Formula & Space group & Case & Theory & Remark & Result \\
\hline
germanium selenide (001) on copper aluminum disulfide (101) & - & - & ML-r2SCAN+rVV10 with HSE06 band edges & - & VBM of GeSe relative to CuAlS$_2$ 0.7 eV \\
Ca$_4$ZrIr$_3$O$_{12}$ & C2 & - & ML-r²SCAN & - & estimated VBM–CBM gap 0.0 eV \\
YIr$_2$Al$_2$ & P4/mmm & Ir–Al exchange defect, charge: 0 & ML-r²SCAN & - & energy cost of swapping two nearby atoms 2.6 eV \\
ZnIn$_2$TiO$_6$ & R3 & - & ML-r2SCAN+rVV10 & - & effective mass (holes) 3.0 m_e \\
Ir$_3$Ag/amorphous zirconia interface & - & - & ML-r²SCAN & a learned potential made the glass & ideal work of separation with unrelaxed surfaces 1.2 J/m^2 \\
C$_8$H$_8$DyFO$_9$ & P-1 & - & ML-r2SCAN+rVV10 & - & bulk modulus 32 GPa \\
YFeC & Fmmm & - & ML-r2SCAN+rVV10 & - & ω$_p$ 1.7 eV \\
amorphous Mg$_{0.8}$Nb$_{0.2}$O$_{1.11}$N$_{0.12}$ deposited on Ga$_2$AsSb & - & - & ML-r2SCAN with hybrid band edges & a learned potential made the glass; this method failed a lab check & electron injection barrier 2.0 eV \\
Gd3HfO5N & Cmc21 & - & ML-r²SCAN & - & bulk modulus 141 GPa \\
CsCO$_2$N$_4$ & P-1 & C–N exchange defect, charge: 0 & ML-r²SCAN & - & energy cost of swapping two nearby atoms 1.0 eV \\
cadmium(0001)–monolayer zirconium nitride chloride interface & - & - & ML-r2SCAN+rVV10 with HSE06 band edges & this method failed a lab check & n-type barrier height 0.1 eV \\
Ta-terminated 211 MAX-structured Ta$_2$AlC(0001)/indium(101) interface & - & - & ML-r2SCAN+rVV10 & this method failed a lab check & reversible work per unit area to separate the interface into two free surfaces 3.2 J/m^2 \\
a-Sn-Ga-Zn-O (cation ratio Sn:Ga:Zn = 63:26:11) & - & - & ML-r2SCAN+rVV10 & a learned potential made the glass & mass density 6.3 g/cm³ \\
CsRb$_3$Pr$_4$MgCd$_3$S$_{12}$ & P6$_3$mc & - & ML-r²SCAN & - & bulk modulus 42 GPa \\
SrTiPdPb$_2$ & P4/nmm & - & ML-r²SCAN & - & formation energy per atom -0.5 eV atom⁻¹ \\
CoAs & I4/mmm & - & ML-r2SCAN+rVV10 & - & formation energy per atom 0.0 eV atom⁻¹ \\
Sm$_2$(CO$_3$)$_2$(C$_2$O$_4$)·2H$_2$O & Cmcm & - & ML-r2SCAN+rVV10 & - & effective mass (holes) 4 m_e \\
Fr3P2Br9 & P-3m1 & - & ML-r2SCAN+rVV10 & - & estimated VBM–CBM gap 1.7 eV \\
Ag$_2$HgGeS$_4$ & I-4 & - & ML-r2SCAN, quasi-harmonic to first order & - & mean linear thermal expansion coefficient at 300 K from r2SCAN 6 ppm/K \\
PdCoO$_2$(01-12) on a VTc(110) substrate & - & - & ML-r2SCAN+rVV10 & this method failed a lab check & work per unit area to separate the interface into two free surfaces 3.8 J/m^2 \\
YZr$_{11}$N$_{12}$ & P3m1 & - & ML-r²SCAN & - & estimated VBM–CBM gap 0.0 eV \\
CsYW$_2$O$_8$ & C2/c & cesium interstitial migration, ion charge: 1, path: the easiest & ML-r2SCAN on a learned potential's paths & - & migration energy 0.5 eV \\
GaNbO$_4$ & Cmcm & point defect Zn$_\text{Ga}$ & ML-HSE06 & further charges may be stable & E(0/1−) - E$_{VBM}$ 0.7 eV \\
K$_2$Mg$_4$BeCl$_{12}$ & P4/nmm & - & ML-r²SCAN & - & optical dielectric constant 2.6 \\
amorphous Mg0.8Sc0.2O1.1 on Ge & - & - & ML-r2SCAN with hybrid band edges & a learned potential made the glass; this method failed a lab check & electron injection barrier 2.5 eV \\
Pd$_5$B$_2$(201) on a NbGa$_3$(101) substrate & - & - & ML-r2SCAN+rVV10 & this method failed a lab check & work per unit area to separate the interface into two free surfaces 3.4 J/m^2 \\
amorphous Zr$_{0.2}$Ti$_{0.8}$O$_2$ deposited on 4H-SiC & - & - & ML-r2SCAN with hybrid band edges & a learned potential made the glass; this method failed a lab check & electron injection barrier -0.4 eV \\
Li3AlGa2Te6 & P1 & interstitial Te & ML-HSE06 & further charges may be stable & E(1+/0) - E$_{VBM}$ 0.4 eV \\
ScMgPtIn & F-43m & (110) surface & an ML model of the study of adsorption in HSE06 (starting from r2SCAN's structures) & - & adsorption energy E$_{ads}$ of CO calculated with the HSE06 hybrid functional -1.5 eV \\
amorphous SiO$_2$/HfO$_2$ with a mixed-oxide dipole layer (50% Ce, 50% Tc) & - & - & ML-r²SCAN & a learned potential made the glass; this method failed a lab check; the HfO2 is largely crystalline & threshold voltage shift -0.40 V \\
HgCrNO$_6$ & I-4 & - & ML-r²SCAN & - & electron band mass 4 m_e \\
lanthanum gallate/sodium antimonate interface, coherently strained to (001)-oriented LaGaO$_3$ & - & - & an ML model of a dielectric-dependent hybrid + spin-orbit coupling & this method failed a lab check & CBM of NaSbO$_3$ relative to LaGaO$_3$ -3.1 eV \\